Estimates for ideal, clean interfaces

P63/mmc Os(0001) on C2/m Ga4GeO8(20-1) / estimated r²SCAN+rVV10 (remark: this method failed a lab check: work of separation) / work of separation 0.9 J/m²
hexagonal Be(0001) grown on bcc Nb(100) / estimated r²SCAN+rVV10 / work of separation 3.56 J/m²
P21/m Nb2Se3(10-1) on Fm-3m Th(100) / estimated r²SCAN+rVV10 / work of separation 1.81 J/m²
ilmenite-type CaSnO3(01-12) grown on monoclinic CaGa4O7(100) / estimated r²SCAN+rVV10 / work of separation 1.63 J/m²
Pt(111) deposited on LiAlO2(100) / estimated r²SCAN+rVV10 (remark: this method failed a lab check: a work of adhesion's change between two substrates) / work of separation 0.65 J/m²
β-Mo2N(100) grown on monoclinic ZrTe3(001) / estimated r²SCAN+rVV10 / work of separation 1.41 J/m²
cubic ScS(100) grown on cubic CdSe(110) / estimated r²SCAN+rVV10 (remark: this method failed a lab check: work of separation) / work of separation 0.51 J/m²
R-3 La4Ti3O12(01-12) on Fdd2 PdF4(100) / estimated r²SCAN+rVV10 / work of separation 2.05 J/m²